Output of a DFT surrogate for possibly hypothetical materials:

Calculations on amorphous La0.8Al0.2O1.29N0.14 on GaAs with ML-r²SCAN with hybrid band edges (remark: a learned potential made the glass; this method failed a lab check) yield an electron barrier of 1.79 eV.
Calculations on amorphous cobalt-aluminum-phosphorus (46 at.% Co, 13 at.% Al and 41 at.% P) with ML-r2SCAN (remark: a learned potential made the glass; the modulus is about 15% above a fully relaxed glass's) yield a Young's modulus of 162 GPa.
With ML-r2SCAN, we obtain for La6Rh2Sn (space group C2/m) a plasma frequency of 2.43 eV.
With ML-r2SCAN, we obtain for HfLi2Se5Sr2 (space group C2/m) (300 K) an isotopically pure lattice thermal conductivity of 1.73 W/(m K).
Calculations on a-In13.1Sn11.5Zn10.3Al4.8O60.2 with ML-r²SCAN+rVV10 (remark: a learned potential made the glass) yield a formation energy of -1.90 eV/atom.
Calculations on amorphous As32Si9Se33Te26 with ML-r²SCAN+D3 (remark: a learned potential made the glass) yield a formation energy of -0.04 eV/atom.
With ML-r2SCAN, we obtain for AlPdSr (space group Pbcm) a resistivity at 300 K of 28.1 μΩ cm.
With ML-r2SCAN, we obtain for the (010) surface plane of CdGe6Te7 (space group Cm) an ionization potential of 4.80 eV.
With ML-r2SCAN, we obtain for CaGa2Ni2 (space group P4/nmm) a plasma frequency of 4.69 eV.
Calculations on Br16Li3NaRb12 (space group C2/m) with ML-r²SCAN+rVV10 yield an energy of formation of -1.92 eV per atom.
With ML-r2SCAN, we obtain for magnesium tellurite (space group Pnma) an electronic permittivity of 4.17.
With ML-r²SCAN+rVV10, we obtain for C4H5N3BrCl (space group P-1) an estimated band gap of 3.26 eV.
With ML-r²SCAN+rVV10 with HSE06 band edges, we obtain for the BaAgP (10-10)/PbZrO3 (100) heterojunction a valence offset (film less substrate) of 2.10 eV.
Calculations on interstitial Cu (Cu_i) diffusion in CdCu2S4Si (space group Pmn2_1) (ion charge: 1, path: the easiest) with ML-HSE06 on a learned potential's paths yield a migration barrier of 0.22 eV.
Calculations on the (101) surface of Y3Sc3Sn5 (space group I-4) with ML-r²SCAN+rVV10 yield a surface energy of 1.25 J/m².
Calculations on sodium aluminate (space group Cmcm) with ML-r2SCAN yield a mean lattice thermal conductivity with one isotope of each element at 300 K by the Boltzmann equation in r2SCAN of 7.8 W/(m K).